Rough figures, taken from calculations and perturbed at random

approximate hybrid DFT (HSE06) gives the N-Cu pair (N_As–Cu_Ga) in As1 Ga1 an E_bind for neutral pair from neutral constituents (energy released on pairing) of -0.02 eV. approximate hybrid DFT (HSE06) predicts that C on Al's site next to Zr on Al's site in alpha-Al2O3 [R-3c] (remark: C_Al–Zr_Al(0) has rearranged away from the named sites) has a (2+/0) thermodynamic transition level above the valence band edge of 4.14 eV. approximate DFT (r2SCAN) predicts that Ge migration by the interstitial mechanism in AlN [P63mc] (wurtzite, charge 0) has a migration barrier in the (0 0 1) plane of 1.19 eV. approximate DFT (r2SCAN) predicts that Mn_i migration in tetragonal SnO (2+ charge state, unpaired electrons: 5) has a migration barrier in the (0 0 1) plane of 0.27 eV. approximate hybrid DFT (HSE06) gives C on O's site next to Si on Zr's site in monoclinic ZrO2 [P21/c] an E_bind for neutral pair from neutral constituents (energy released on pairing) of 1.53 eV. approximate hybrid DFT (HSE06) predicts that the Sn-Ga pair (Sn_Ga–Ga_Zn) in monoclinic Ga1 In1 O4 Zn1 [#10] (ordered arrangement of the alloy atoms) has an E_bind for neutral pair from neutral constituents (energy released on pairing) of -0.29 eV. approximate hybrid DFT (HSE06) gives P_i migration in 4H-SiC (3+ charge state) a migration barrier in the (0 0 1) plane of 1.66 eV. approximate hybrid DFT (HSE06) predicts that the Na-B pair (Na_i–B_Si) in α-quartz SiO2 [#154] has an E_bind for neutral pair from neutral constituents (energy released on pairing) of 6.89 eV. approximate hybrid DFT (HSE06) gives the Cu-Ba pair (Cu_i–Ba_Hf) in m-HfO2 (remark: Ba_Hf–Cu_i(+3) may not be converged; the host may rearrange around Ba_Hf–Cu_i(+3); the host may rearrange around Ba_Hf(+1); a lower state of Ba_Hf(+1) may be missing) an E_bind for (Ba_Hf–Cu_i)³⁺ from Ba_Hf¹⁺ + Cu_i²⁺ (energy released on pairing) of 0.15 eV. approximate hybrid DFT (HSE06) gives the S-As pair (S_Si–As_Si) in Si an E_bind for (As_Si–S_Si)¹⁺ from As_Si¹⁺ + S_Si⁰ (energy released on pairing) of 1.22 eV. approximate hybrid DFT (HSE06) predicts that F on O's site next to N on O's site in cubic Y2O3 [Ia-3] has an E_bind for (F_O–N_O)¹⁺ from F_O¹⁺ + N_O⁰ (energy released on pairing) of -0.09 eV. approximate hybrid DFT (HSE06) predicts that the vacancy-C pair (Vac_N–C_Si) in β-Si3N4 (remark: C_Si–v_N can rearrange into a lower defect) has an E_bind for Fermi level at the valence band maximum (energy released on pairing) of 3.23 eV. approximate hybrid DFT (HSE06) predicts that the Mo-Al pair (Mo_In–Al_In) in bixbyite In2O3 has an E_bind for (Al_In–Mo_In)³⁺ from Al_In⁰ + Mo_In³⁺ (energy released on pairing) of -0.17 eV. approximate hybrid DFT (HSE06) gives the vacancy-O pair (Vac_As–O_As) in Al1 As1 (remark: the host may rearrange around O_As–v_As(0); the host may rearrange around O_As–v_As(-1); O_As–v_As can rearrange into a lower defect) a (0/1-) thermodynamic transition level above the valence band edge of 1.25 eV. approximate DFT (r2SCAN) gives Ni migration by the interstitial mechanism in Ge [Fd-3m] (diamond-cubic, charge 0) a 3D migration energy barrier Em of 0.73 eV. approximate hybrid DFT (HSE06) gives the Hf-Ca pair (Hf_Ga–Ca_Ga) in β-Ga2O3 an E_bind for neutral pair from neutral constituents (energy released on pairing) of 3.67 eV. approximate hybrid DFT (HSE06) gives the O-Sb pair (O_i–Sb_Si) in zinc blende Si0.5Ge0.5 [#216] (ordered arrangement of the alloy atoms) a (1+/1-) thermodynamic transition level above the valence band edge of 1.29 eV. approximate hybrid DFT (HSE06) predicts that the W-Al pair (W_Hf–Al_Zr) in monoclinic ordered Hf0.5Zr0.5O2 [#7] (ordered arrangement of the alloy atoms) (remark: some electrons of Al_Zr–W_Hf(-4) may be the host's own; some electrons of W_Hf(-3) may be the host's own) has an E_bind for (Al_Zr–W_Hf)⁴⁻ from Al_Zr¹⁻ + W_Hf³⁻ (energy released on pairing) of 0.16 eV. approximate hybrid DFT (HSE06) gives the N-N pair (N_O–N_O) in rutile SnO2 a (3+/2+) thermodynamic transition level above the valence band edge of 2.2 eV. approximate hybrid DFT (HSE06) gives O on N's site next to Zn on Ga's site in wurtzite GaN [P63mc] an E_bind for neutral pair from neutral constituents (energy released on pairing) of 3.76 eV. approximate hybrid DFT (HSE06) predicts that Cr_i migration in diamond-cubic C (neutral charge state) (remark: At the highest saddle the closed shell isn't the lowest electronic state) has a 3D migration energy barrier Em of 2.57 eV. approximate hybrid DFT (HSE06) predicts that Ni migration by the interstitial mechanism in ZrSiO4 [I41/amd] (zircon-type, charge 0) has an E_mig along [0 0 1] of 0.4 eV. approximate hybrid DFT (HSE06) gives O on P's site next to a vacancy of Ga in zinc-blende GaP [F-43m] a (1-/2-) thermodynamic transition level above the valence band edge of 0.43 eV. approximate hybrid DFT (HSE06) predicts that the Ga-Ga pair (Ga_Ge–Ga_Ge) in rutile GeO2 [#136] has an E_bind for (Ga_Ge–Ga_Ge)¹⁻ from Ga_Ge¹⁻ + Ga_Ge⁰ (energy released on pairing) of 0.21 eV. approximate DFT (r2SCAN) predicts that W_i migration in hexagonal La2O3 (6+ charge state) has a migration barrier in the (0 0 1) plane of 2.26 eV. approximate hybrid DFT (HSE06) predicts that Sn_i migration in zircon-type HfSiO4 (neutral charge state) (remark: The lowest form's or the saddle's largest moves, in the smaller cell and then in HSE06, add up to over 0.8 Å, so HSE06's value is less sure) has an E_mig along [0 0 1] of 0.38 eV.